Within ML-G0W0 with spin-orbit coupling, Sr2GeSb2 [P21/c] is found to have a predicted band gap of 0.85 eV.
CrMg2N3 [Cmc21] was studied in ML-r2SCAN meta-GGA (remark: without LO-TO splitting), where its highest zone-center phonon equals 854 cm⁻¹.
CuSc5S8 [P2/m] (temperature: 300) was studied in ML-r2SCAN+rVV10, where its mean lattice thermal conductivity with one isotope of each element at 300 K by the Boltzmann equation in r2SCAN equals 2.97 W/(m K).
Within ML-r2SCAN meta-GGA, the Sr2Pd4Ge3Bi(210) surface [P-4m2] is found to have a surface energy of 0.83 J/m².
O on P's site in K3ScP2 [Ibam] was studied in ML-r2SCAN with HSE06 band edges (remark: further charges may be stable), where its transition level above valence band (+1/0) equals 1.45 eV.
Within ML-r2SCAN meta-GGA, the Zr2NiO5(110) surface [Cmcm] is found to have an ionization energy of 5.73 eV.
Within ML-r2SCAN meta-GGA, ordered AgGa0.5Al0.5S2 [I-4] is found to have an electronic permittivity by r2SCAN of 5.74.
Pb2CaS3 [Immm] was studied in ML-r2SCAN+rVV10, where its electron effective mass equals 0.28 electron masses.
Within ML-r2SCAN+rVV10 with HSE06 band edges, ZnTe (110) [F-43m] deposited on KNdS2 (10-14) [R-3m] (remark: 4f levels left out) is found to have a valence offset (film less substrate) of 1.22 eV.
Within ML-r2SCAN meta-GGA, the (112) surface of Sc5Ga6 [Cmmm] is found to have a surface energy of 1.25 J/m².
a film of SiO2 (001) [P41212] on SnO (001) [P4/nmm] was studied in ML-r2SCAN+rVV10 (remark: this method failed a lab check), where its work of separation equals 1.05 J/m².
RbLuSe2 (10-11) [R-3m] deposited on LaCuOS (102) [P4/nmm] was studied in ML-r2SCAN+rVV10 with HSE06 band edges, where its valence offset (film less substrate) equals -0.62 eV.
the K0.5Ag0.5Ta0.5Nb0.5O3/Ca0.5Pb0.5ZrO3 interface grown on NaTaO3(001) was studied in an ML model of a dielectric-dependent hybrid+SOC (remark: this method failed a lab check), where its electron barrier from the first layer into the second equals 2.13 eV.
Within ML-r2SCAN+U, V2Mg3Si4O14 [C2/c] (remark: without LO-TO splitting) is found to have a highest zone-center phonon of 1086 cm⁻¹.
Within ML-r2SCAN+rVV10 with HSE06 band edges, the monolayer PdS2/NbC (100) interface (remark: this method failed a lab check) is found to have an electron barrier of 0.56 eV.
a film of ZrTe3 (001) [P21/m] on Sc2C (01-11) [P-3m1] was studied in ML-r2SCAN+rVV10 (remark: this method failed a lab check), where its work of separation equals 1.64 J/m².
ZrTaB glass (atomic ratio Zr:Ta:B = 66:7:27) was studied in ML-r2SCAN meta-GGA (remark: a learned potential made the glass), where its density equals 6.91 g/cm³.
Within ML-r2SCAN with hybrid band edges, the interface between amorphous B0.8Sm0.2O0.91N0.39 and 4H-SiC (remark: a learned potential made the glass; this method failed a lab check; 4f levels left out) is found to have an electron barrier of 2.17 eV.
In0.75Al0.25As0.375Sb0.625/In0.375Ga0.625Sb on InAs(110) was studied in ML-HSE06+SOC (remark: this method failed a lab check), where its electron barrier from the first layer into the second equals 0.14 eV.
HfCs2I4Br2 [Imm2] was studied in ML-r2SCAN+rVV10, where its bulk modulus equals 12.8 GPa.
Within ML-HSE06+SOC, the Si0.8125Ge0.1875/Si0.96875Sn0.03125 interface grown on Si0.25Ge0.75(110) (remark: this method failed a lab check) is found to have a hole barrier from the first layer into the second of 0.05 eV.
Within ML-r2SCAN meta-GGA, Sn11CuBa4O16 [Pm] is found to have a formation energy of -1.74 eV per atom.
Within ML-HSE06 hybrid DFT, PtRb2Se16 [P-4b2] is found to have a predicted band gap of 1.68 eV.
The (0001) surface of CuAs2F12 [R-3m] (from the bulk band edges) was studied in ML-HSE06 hybrid DFT, where its ionization energy equals 11.55 eV.
Al2ZnSe4 [P21] was studied in ML-r2SCAN0, where its electronic permittivity equals 5.16.
Within ML-r2SCAN meta-GGA, Ni3Au on amorphous SiO2 (remark: a learned potential made the glass) is found to have a unrelaxed work of separation of 0.29 J/m².
BaZn2V2O8 [P-1] was studied in ML-HSE06 hybrid DFT, where its predicted band gap equals 4.90 eV.
Within ML-r2SCAN+rVV10, monolayer SnS2 on TiS2 is found to have a unrelaxed work of separation of 0.23 J/m².
Y6Zr4Ag35 [R-3m] was studied in ML-r2SCAN, from the Fermi surface, where its mean plasma frequency equals 2.82 eV.
Within ML-r2SCAN meta-GGA, thallium in aluminum at 700 K is found to have a free energy of segregation to grain boundaries of -0.75 eV.
Ti5Sc5C8 [Imm2] was studied in ML-DFT (PBEsol), where its phonon-limited resistivity at 300 K equals 43.9 μΩ cm.
H28C35S4N2O8 [Amm2] was studied in ML-r2SCAN+rVV10, where its predicted band gap equals 1.91 eV.